Predictions of a model fitted to DFT for possibly hypothetical materials (not simulated directly):

ML-r2SCAN+rVV10 run on glassy Ga₂₇Ge₈Se₆₁Te₄ (remark: a learned potential made the glass) finished: mean coordination number (MCN) = 3.0
ML-r2SCAN+rVV10 run on glassy Si₇₂C₂₈ (2.417 g/cc) (remark: a learned potential made the glass; the potential biases the coordination) finished: mean coordination number (MCN) = 3.9
ML-r2SCAN+rVV10 run on glassy P₄₄Sb₁₆Ni₂₅Te₁₅ (remark: a learned potential made the glass) finished: mean coordination number (MCN) = 4.7
ML-r2SCAN+rVV10 run on amorphous Si31N30H24Ni15 at 2.658 g/cm³ (remark: a learned potential made the glass; the potential biases the coordination) finished: mean coordination number (MCN) = 3.9